# A fitted model's guesses for known or invented materials

an ML model of a learned potential gives amorphous LaSiON (20.9 at.% La, 17.1 at.% Si, 54.5 at.% O and 7.4 at.% N) a density of 4.91 g/cm³. an ML model of a learned potential predicts that amorphous As45Sb7Te48 has a density of 5.45 g/cm³. an ML model of a learned potential gives amorphous Ge–As–S (7 at.% Ge, 8 at.% As and 85 at.% S) a density of 2.24 g/cm³. an ML model of a learned potential gives amorphous Ga–Si–S (31 at.% Ga, 19 at.% Si and 50 at.% S) a density of 2.90 g/cm³. an ML model of a learned potential predicts that amorphous silicon yttrium tantalum oxide (Y/(Si+Y+Ta) = 0.16, Ta/(Si+Y+Ta) = 0.12) has a density of 3.26 g/cm³. an ML model of a learned potential gives amorphous Al53Si37Ti10 oxide a density of 2.63 g/cm³. an ML model of a learned potential predicts that amorphous Sb62La38 oxide has a density of 5.15 g/cm³. an ML model of a learned potential gives amorphous silicon yttrium lanthanum oxide (Y/(Si+Y+La) = 0.1, La/(Si+Y+La) = 0.04) a density of 2.60 g/cm³. an ML model of a learned potential gives amorphous SiMgON (32 at.% Si, 8 at.% Mg, 36 at.% O and 24 at.% N) a density of 2.69 g/cm³. an ML model of a learned potential predicts that amorphous Ge17Ga19Se64 has a density of 4.34 g/cm³. an ML model of a learned potential gives amorphous Ga–Si–Se–S (9 at.% Ga, 51 at.% Si, 37 at.% Se and 3 at.% S) a density of 3.54 g/cm³. an ML model of a learned potential predicts that amorphous Si71Al18Y11 oxide has a density of 2.57 g/cm³. an ML model of a learned potential predicts that amorphous Ti51Si49 oxide has a density of 2.97 g/cm³. an ML model of a learned potential predicts that amorphous As–Sb–S (6 at.% As, 12 at.% Sb and 82 at.% S) has a density of 2.75 g/cm³. an ML model of a learned potential gives amorphous aluminum silicon yttrium titanium oxide (Si/(Al+Si+Y+Ti) = 0.36, Y/(Al+Si+Y+Ti) = 0.16, Ti/(Al+Si+Y+Ti) = 0.05) a density of 3.04 g/cm³. an ML model of a learned potential gives amorphous SiMgYON (21.1 at.% Si, 13.2 at.% Mg, 5.6 at.% Y, 52.9 at.% O and 7.2 at.% N) a density of 3.08 g/cm³. an ML model of a learned potential predicts that amorphous AlSiON (20.3 at.% Al, 18.7 at.% Si, 47.6 at.% O and 13.4 at.% N) has a density of 2.73 g/cm³. an ML model of a learned potential predicts that amorphous tantalum lanthanum silicon oxide (La/(Ta+La+Si) = 0.41, Si/(Ta+La+Si) = 0.16) has a density of 6.09 g/cm³. an ML model of a learned potential gives amorphous Ge–Sb–Te–Se (31 at.% Ge, 5 at.% Sb, 46 at.% Te and 18 at.% Se) a density of 5.11 g/cm³. an ML model of a learned potential predicts that amorphous aluminum silicon lanthanum oxide (Si/(Al+Si+La) = 0.28, La/(Al+Si+La) = 0.17) has a density of 3.41 g/cm³. an ML model of a learned potential gives amorphous silicon tantalum aluminum oxide (Ta/(Si+Ta+Al) = 0.33, Al/(Si+Ta+Al) = 0.18) a density of 3.86 g/cm³. an ML model of a learned potential predicts that amorphous Si74Al20Mg6 oxide has a density of 2.30 g/cm³. an ML model of a learned potential gives amorphous Ge–Sb–Se (13 at.% Ge, 21 at.% Sb and 66 at.% Se) a density of 4.66 g/cm³. an ML model of a learned potential predicts that amorphous Ga12Ge5Si10S73 has a density of 2.21 g/cm³. an ML model of a learned potential predicts that amorphous Ge34As11Te55 has a density of 5.27 g/cm³. an ML model of a learned potential gives amorphous magnesium lanthanum silicon yttrium oxide (La/(Mg+La+Si+Y) = 0.32, Si/(Mg+La+Si+Y) = 0.11, Y/(Mg+La+Si+Y) = 0.06) a density of 4.49 g/cm³. an ML model of a learned potential predicts that amorphous GeTeS (atomic ratio Ge:Te:S = 30:20:50) has a density of 3.36 g/cm³. an ML model of a learned potential gives amorphous Ta45Y43Si12 oxide a density of 6.04 g/cm³. an ML model of a learned potential gives amorphous Si97Sr3 oxide a density of 2.25 g/cm³. an ML model of a learned potential gives amorphous lanthanum silicon magnesium oxide (Si/(La+Si+Mg) = 0.41, Mg/(La+Si+Mg) = 0.09) a density of 4.71 g/cm³. an ML model of a learned potential gives amorphous As–Sb–Te–Se (11 at.% As, 12 at.% Sb, 62 at.% Te and 15 at.% Se) a density of 5.62 g/cm³. an ML model of a learned potential predicts that amorphous boron magnesium oxide (Mg/(B+Mg) = 0.09) has a density of 2.27 g/cm³.